Neural-network predictions for possibly hypothetical materials (not simulated directly):

Calculations on Br5 O2 Sc2 Th1 (C2/m) with ML-r2SCAN+rVV10 yield an average electron effective mass of 3.1 mₑ. With ML-r²SCAN, we obtain for Al1 Ga3 In2 Li6 O12 (R-3m) (at 300 K) a κ_L (isotopically pure) of 8.4 W/mK. With ML-r2SCAN+rVV10, we obtain for a-Nb15.7Te15.1O69.3 (remark: a learned potential made the glass) a ρ of 4.93 g/cm3. With ML-r2SCAN with HSE06 band edges, we obtain for Sc2Pt on BAs(110) (remark: this method failed a lab check) an E_c − E_F at the interface of 1.36 eV.